Values estimated by a neural network for possibly hypothetical materials (not first-principles results)

ML-r2SCAN meta-GGA predicts that a-Fe–Co–Si–P (66 at.% Fe, 10 at.% Co, 12 at.% Si and 12 at.% P) (remark: a learned potential made the glass; the modulus is about 15% above a fully relaxed glass's) has an E-modulus of 155 GPa.
ML-r²SCAN+rVV10 gives glassy SiBGeOx (Si:B:Ge = 54:25:21) (remark: a learned potential made the glass) an E-modulus of 49 GPa.
ML-r²SCAN+rVV10 gives glassy HfZrGaOx (Hf:Zr:Ga = 71:18:11) (remark: a learned potential made the glass) an E-modulus of 145 GPa.
ML-r2SCAN meta-GGA gives amorphous N84P16 (remark: a learned potential made the glass; the modulus is about 15% above a fully relaxed glass's) an E-modulus of 49 GPa.
ML-r²SCAN+rVV10 gives glassy LaZrOx (La:Zr = 72:28) (remark: a learned potential made the glass) an E-modulus of 90 GPa.
ML-r2SCAN meta-GGA gives a-Zr–Al–Hf (57 at.% Zr, 32 at.% Al and 11 at.% Hf) (remark: a learned potential made the glass; the modulus is about 15% above a fully relaxed glass's) an E-modulus of 98 GPa.
ML-r²SCAN+rVV10 gives glassy SiYBOx (Si:Y:B = 57:29:14) (remark: a learned potential made the glass) an E-modulus of 74 GPa.
ML-r2SCAN meta-GGA gives a-Co–Zr–Si (79 at.% Co, 11 at.% Zr and 10 at.% Si) (remark: a learned potential made the glass; the modulus is about 15% above a fully relaxed glass's) an E-modulus of 151 GPa.
ML-r²SCAN+rVV10 predicts that glassy Sb–Te–Se (51 at.% Sb, 12 at.% Te and 37 at.% Se) (remark: a learned potential made the glass) has an E-modulus of 22 GPa.
ML-r²SCAN+rVV10 gives glassy Nb–Si–H (5 at.% Nb, 82 at.% Si and 13 at.% H, density 2.200 g/cm³) (remark: a learned potential made the glass) an E-modulus of 101 GPa.
ML-r²SCAN+rVV10 predicts that amorphous In60Ga16Sn14Al10 oxide (remark: a learned potential made the glass) has an E-modulus of 115 GPa.
ML-r²SCAN+rVV10 gives glassy Al-B-Nb-Si-O-N (cation ratio Al:B:Nb:Si = 52:21:14:13, N/(N+O) = 0.4) (remark: a learned potential made the glass) an E-modulus of 149 GPa.